Estimated by a model fitted to DFT

compound, functional, remark, interfacial work of separation [J m-2]
P-3m1 ZrTe2(0001) on P63mc CdS(0001)A, ML-predicted r2SCAN+rVV10, this method failed a lab check: work of separation, 0.42